Machine-learning estimates, not calculations

## Ibam SiSe2(110) on Cmce BaB2Se6(001)
ML-r2SCAN+rVV10 results
ideal work of separation: 0.17 J/m²

## vanadium pentoxide (001) grown on PrCuS2(001)
ML-r2SCAN+rVV10 results
ideal work of separation: 0.96 J/m²

## Ti5Al2C3(0001) grown on zinc cyanamide (110)
ML-r2SCAN+rVV10 results
remark: this method failed a lab check: work of separation
ideal work of separation: 2.15 J/m²

## gold(110) grown on c-BN(110)
ML-r2SCAN+rVV10 results
remark: this method failed a lab check: work of separation
ideal work of separation: 0.8 J/m²

## Rh(111) on ZrO2(110) (polar orthorhombic hafnia structure)
ML-r2SCAN+rVV10 results
remark: this method failed a lab check: a work of adhesion's change between two substrates
ideal work of separation: 1.81 J/m²

## I-43d Cu15Si4(100) on Im-3m Na(100)
ML-r2SCAN+rVV10 results
ideal work of separation: 1.41 J/m²

## SnSb2Te4(0001) grown on BaMg2P2(0001)
ML-r2SCAN+rVV10 results
ideal work of separation: 0.56 J/m²

## rhodium(100) grown on Sr2Ru3O10(100)
ML-r2SCAN+rVV10 results
ideal work of separation: 1.97 J/m²